Task: estimate the ML-r2SCAN+rVV10 with HSE06 band edges result for NiAl(110) deposited on rock salt-structured NaCl(110).
Answer: electron barrier height 3.0 eV

Q: What does ML-r2SCAN+rVV10 with HSE06 band edges give for Pd(111) deposited on rutile-structured MgF2(101)?
A: The electron barrier height is 3.9 eV.

Task: estimate the ML-r2SCAN+rVV10 with HSE06 band edges result for Sn(100) on BaO-ended BaTiO3(001) (cubic perovskite structure).
Answer: electron barrier height 1.2 eV

Q: What does ML-r2SCAN+rVV10 with HSE06 band edges give for Rh(111) deposited on orthorhombic perovskite-structured YAlO3(001)?
A: The electron barrier height is 3.9 eV.

Task: estimate the ML-r2SCAN+rVV10 with HSE06 band edges result for Ti(0001) deposited on TiO2(101) (anatase type).
Answer: electron barrier height 0.0 eV

Q: What does ML-r2SCAN+rVV10 with HSE06 band edges give for Ag(001) deposited on wurtzite-structured AlN(11−20)?
A: The electron barrier height is 3.0 eV.

Task: estimate the ML-r2SCAN+rVV10 with HSE06 band edges result for V(110) deposited on wurtzite-structured BeO(10−10).
Answer: electron barrier height 4.8 eV

Q: What does ML-r2SCAN+rVV10 with HSE06 band edges give for Ru(0001) deposited on β-NaFeO2-structured LiGaO2(010)?
A: The electron barrier height is 1.6 eV.

Q: What does ML-r2SCAN+rVV10 with HSE06 band edges give for Na(110) deposited on X1 oxyorthosilicate-structured La2SiO5(100)?
A: The electron barrier height is 1.5 eV.

Q: What does ML-r2SCAN+rVV10 with HSE06 band edges give for Cu(001) on ZrO2(−111) (baddeleyite structure)?
A: The electron barrier height is 1.4 eV.

Q: What does ML-r2SCAN+rVV10 with HSE06 band edges give for V(110) deposited on rutile-structured ZnF2(110)?
A: The electron barrier height is 1.3 eV.

Q: What does ML-r2SCAN+rVV10 with HSE06 band edges give for CoAl(110) on Sc2O3(110) (bixbyite structure)?
A: The electron barrier height is 2.1 eV.